crystal & space group & theory & remark & result \\
\hline
orthorhombic Cu$_2$Li$_2$O$_3$ & Immm, orthorhombic & ML-DFT (r2SCAN) & - & m$_h$* 2.0 m₀ \\
interface of AlAs with Zn$_{0.0625}$Cd$_{0.9375}$S$_{0.9375}$Se$_{0.0625}$, (001) orientation, at the in-plane lattice constant of Hg$_{0.375}$Mg$_{0.625}$S & - & ML-HSE06+SOC & this method failed a lab check & CBO (Zn$_{0.0625}$Cd$_{0.9375}$S$_{0.9375}$Se$_{0.0625}$ − AlAs) -0.9 eV \\